Approximate values from a learned model for real and hypothetical materials (not first-principles results):

When Sc2Te2Se in R-3m, No. 166 is calculated with ML-r2SCAN, the ε_elec from r2SCAN is 10.1.

When the (100) surface of Ru2ZrIn in Fm-3m is calculated with ML-r2SCAN, the γ_surf is 2.19 J m⁻².

When SrMg11Pt in C2/m is calculated with ML-r2SCAN, the plasma energy ħω_p is 4.63 eV.

We ran ML-HSE06 with spin–orbit coupling on the Al0.125Ga0.875P0.625Sb0.375/In0.1875Al0.8125As0.875Sb0.125 interface grown on GaAs(001) (remark: this method failed a lab check) and found that its CBM of the second layer relative to the first layer is -0.24 eV.